Estimates from a network trained on simulations for materials that may not exist (not calculations):

ML-r2SCAN+rVV10 with HSE06 band edges run on Ag2HgGeTe2S2 (space group C2), Sb_Ge (remark: further charges may be stable) finished: acceptor ionization energy (0/-1) = 0.8 eV
ML-r2SCAN with HSE06 band edges run on Mg2CdZnS4 (space group I-42m), As_S (remark: further charges may be stable) finished: acceptor ionization energy (0/-1) = 1.7 eV
ML-DD-RSH-CAM run on Ge2SiO6 (space group C2/c), Al_Si (remark: further charges may be stable) finished: acceptor ionization energy (0/-1) = 3.7 eV
ML-HSE06 run on Mg2GeO4 (space group Pmn21), O vacancy (remark: further charges may be stable) finished: acceptor ionization energy (0/-1) = 5.3 eV
ML-r2SCAN+rVV10 with HSE06 band edges run on Ag2CdGeTeSe3 (space group Cm), Li on Cd's site (remark: further charges may be stable) finished: acceptor ionization energy (0/-1) = 0.1 eV
ML-HSE06 run on KScO2 (space group R-3m), K_Sc (remark: further charges may be stable) finished: acceptor ionization energy (0/-1) = 0.8 eV
ML-r2SCAN with HSE06 band edges run on AgGeSiP3 (space group Cm), Sb_Ge (remark: further charges may be stable) finished: acceptor ionization energy (0/-1) = 0.0 eV
ML-DD-RSH-CAM run on NaPt2S3 (space group R-3m), N on S's site (remark: further charges may be stable) finished: acceptor ionization energy (0/-1) = 1.6 eV
ML-HSE06 run on Ca3LaAs3 (space group R3c), Ir on Ca's site (remark: further charges may be stable) finished: acceptor ionization energy (0/-1) = 0.6 eV
ML-DD-RSH-CAM run on Ge2TeSe (space group R3m), substitutional vanadium impurity at the germanium site (remark: further charges may be stable) finished: acceptor ionization energy (0/-1) = 0.2 eV
ML-HSE06 run on BaCu2S2 (space group Pnma), Rb on Ba's site (remark: further charges may be stable) finished: acceptor ionization energy (0/-1) = 0.0 eV
ML-HSE06 run on niobium trisulfide (space group P21/c), Br_S (remark: further charges may be stable) finished: acceptor ionization energy (0/-1) = 0.7 eV
ML-r2SCAN+rVV10 with HSE06 band edges run on MgCdTe2 (space group Cm), Cr on Mg's site (remark: further charges may be stable) finished: acceptor ionization energy (0/-1) = 1.7 eV
ML-r2SCAN with HSE06 band edges run on CuMn2S3 (space group Ibam), V_S (remark: further charges may be stable) finished: acceptor ionization energy (0/-1) = 1.8 eV
ML-r2SCAN with HSE06 band edges run on potassium metaphosphate (space group P21/c), N_O (remark: further charges may be stable) finished: acceptor ionization energy (0/-1) = 2.7 eV
ML-r2SCAN+rVV10 with HSE06 band edges run on K2ThCl8 (space group C2/m), Sn_Th (remark: further charges may be stable) finished: acceptor ionization energy (0/-1) = 3.1 eV